MnSn(TiO3)2 (space group R-3), at 300 K by ML-r2SCAN+U => CV 2.6 MJ/(m³ K)
Sr5O4S (space group I4/mmm), at 300 K by ML-r2SCAN+rVV10 => CV 1.9 MJ/(m³ K)
Al2SnTe (space group I-42d), at 300 K by ML-r2SCAN+rVV10 => CV 1.3 MJ/(m³ K)
Ba2CuScO4 (space group P4/mmm), at 300 K by ML-r2SCAN+U => CV 2.0 MJ/(m³ K)
Ba2Ca2BiPO (space group I4mm), at 300 K by ML-r2SCAN+rVV10 => CV 1.4 MJ/(m³ K)
SmCa(SeO3)2Cl (space group P-1), at 300 K by ML-r2SCAN+U => CV 2.0 MJ/(m³ K)
Sr5MgTe6 (space group C2/m), at 300 K by ML-r2SCAN+rVV10 => CV 1.1 MJ/(m³ K)
AgSbS3 (space group P1), at 300 K by ML-r2SCAN+rVV10 => CV 1.5 MJ/(m³ K)
SrBe2O3 (space group Cc), at 300 K by ML-r2SCAN => CV 2.6 MJ/(m³ K)
MgCa2O3 (space group Cc), at 300 K by ML-r2SCAN => CV 2.5 MJ/(m³ K)
Sm3Bi3As2Cl6O14 (space group Cc), at 300 K by ML-r2SCAN => CV 2.0 MJ/(m³ K)
SrCaSc3Al3ZnO12 (space group P-1), at 300 K by ML-r2SCAN => CV 2.6 MJ/(m³ K)
Rb2GaAlSn4 (space group Fmmm), at 300 K by ML-r2SCAN => CV 1.2 MJ/(m³ K)
MnW2O8 (space group P-1), at 300 K by ML-r2SCAN+U+rVV10 => CV 2.4 MJ/(m³ K)
BaCa3In2Rh2O16 (space group P-6), at 300 K by ML-r2SCAN => CV 2.5 MJ/(m³ K)
Y3GaSe6 (space group Cmc21), at 300 K by ML-r2SCAN => CV 1.5 MJ/(m³ K)
ZnCdS2 (space group I-42d), at 300 K by ML-r2SCAN => CV 1.7 MJ/(m³ K)
SSe (space group Pnma), at 300 K by ML-r2SCAN+rVV10 => CV 1.5 MJ/(m³ K)
CoSnTeO6 (space group P-31c), at 300 K by ML-r2SCAN+U => CV 2.6 MJ/(m³ K)
YHf2ScS2O5 (space group I4/mmm), at 300 K by ML-r2SCAN => CV 2.2 MJ/(m³ K)
Ac2SnO5 (space group Pnma), at 300 K by ML-r2SCAN => CV 2.1 MJ/(m³ K)
Ga6As3P2ClO12 (space group P21/m), at 300 K by ML-r2SCAN+U => CV 2.0 MJ/(m³ K)
K7HoTa4Ag6S18 (space group Cc), at 300 K by ML-r2SCAN+rVV10 => CV 1.4 MJ/(m³ K)
Ba2Sn35Te7S31 (space group F-43m), at 300 K by ML-r2SCAN => CV 1.4 MJ/(m³ K)
zinc hexafluorozirconate (space group R-3), at 300 K by ML-r2SCAN => CV 2.4 MJ/(m³ K)
MgP (space group P-62m), at 300 K by ML-r2SCAN => CV 1.9 MJ/(m³ K)
MnNb3O8 (space group Pmm2), at 300 K by ML-r2SCAN+U => CV 2.6 MJ/(m³ K)
Bi2ZnSiO6 (space group P21/c), at 300 K by ML-r2SCAN => CV 2.6 MJ/(m³ K)
Ag14Ge9Te3Pd7S28 (space group I4/mmm), at 300 K by ML-r2SCAN => CV 1.8 MJ/(m³ K)
Cs2Ga2TeSe3 (space group P1), at 300 K by ML-r2SCAN => CV 1.1 MJ/(m³ K)
gallium oxyhydroxide (space group Cmc21), at 300 K by ML-r2SCAN+U+rVV10 => CV 2.8 MJ/(m³ K)
Li4Ti8AlBiSeO20 (space group I-42m), at 300 K by ML-r2SCAN => CV 2.7 MJ/(m³ K)